These calculated values have been blurred a little, so none is exact

{"formula": "polar orthorhombic hafnium dioxide", "sg": "Pca2₁", "case": "lanthanum-tantalum pair (La_Hf–Ta_Hf)", "xc": "approximate HSE06", "remark": "some electrons of La_Hf–Ta_Hf(-4) may be the host's own; La_Hf–Ta_Hf(-4) may not be converged; some electrons of Ta_Hf(-3) may be the host's own", "association energy for (La_Hf-Ta_Hf)⁻⁴ formed from La_Hf⁻¹ + Ta_Hf⁻³ (energy cost of separating the pair) [eV]": 0.38}